Estimates for ideal, clean interfaces

| formula | theory | work per unit area to separate the interface into two free surfaces [J/m^2] |
|---|---|---|
| chalcopyrite AgAlTe₂(101) covered by trigonal SrMg₂N₂(0001) | surrogate r²SCAN+rVV10 | 0.7 |
| P4/nmm HfSiS(001) on I4/mmm TiAl3(101) | surrogate r²SCAN+rVV10 | 1.4 |